# Output of a DFT surrogate for real and hypothetical materials

formula & symmetry & system & functional & remark & result \\
\hline
Ba3Nd4O9 & R3 & (10-17) surface & ML-r2SCAN & - & specific surface energy 0.91 J m-2 \\
PdInGa4 & I4/mcm & In migration by the vacancy mechanism, path: the easiest & ML-r2SCAN on a learned potential's paths & - & diffusion barrier 0.76 eV \\
RhSi(110) on an InVO4(011) substrate & - & - & ML-r2SCAN+rVV10 with HSE06 band edges & this method failed a lab check & electron Schottky barrier 1.10 eV \\
RbSrPSe4 & P21/m & - & ML-r2SCAN+rVV10 & - & electron effective mass m* 0.69 m₀ \\
CaMg2Co6P6 & R-3m & Co_{i} diffusion, path: the easiest & ML-r2SCAN on a learned potential's paths & - & diffusion barrier 1.26 eV \\
RbBiO2 & C2/c & - & ML-HSE06 & - & high-frequency dielectric constant 3.59 \\
amorphous SiO2/HfO2 interface modified by an oxide layer of 75 at.% Bi and 25 at.% Te on a cation basis & - & - & ML-r2SCAN & a learned potential made the glass; this method failed a lab check; the HfO2 is largely crystalline & threshold voltage shift -0.699 V \\
melt-quenched amorphous As0.33Se0.67 & - & - & ML-r2SCAN+D3 & a learned potential made the glass & formation energy per atom 0.00 eV atom⁻¹ \\
MgZnSiO4 & R3 & lithium interstitial & ML-r2SCAN with HSE06 band edges & further charges may be stable & (0/+1) donor level above the valence band 5.14 eV \\
Zr6CoZn & I4/mmm & (213) surface & ML-RPBE & - & E_ads(O) from RPBE -3.05 eV \\
AcLu7O12 & C2/c & zirconium atom occupying an actinium lattice site & ML-HSE06 & further charges may be stable & (0/+1) donor level above the valence band 4.68 eV \\
amorphous Sb52Al48 oxynitride with 22% N & - & - & an ML model of a learned potential & - & density (d) 4.40 g/cm^3 \\
Ra4B11O20F & Cmc21 & neutral missing oxygen atom, at the O-rich extreme & ML-r2SCAN & - & defect formation energy 5.89 eV \\
CsKRbSeCl & Cmc21 & - & ML-r2SCAN & - & ε_elec from r2SCAN 2.93 \\
Sn in Pd at 400 K & - & - & ML-r2SCAN & - & ΔG_seg at grain boundaries -0.28 eV \\
melt-quenched amorphous C-Si-H (33 at.% Si and 30 at.% H, balance C, 2.379 g/cm3) & - & - & ML-r2SCAN+rVV10 & a learned potential made the glass & formation energy per atom 0.03 eV atom⁻¹ \\